Learned estimates of DFT results for materials that may not exist (not calculations):

| compound | symmetry | functional | clamped-ion permittivity ε∞ computed with the r2SCAN functional |
|---|---|---|---|
| PtSrO2 | C2/m, #12 | ML-r²SCAN | 5.13 |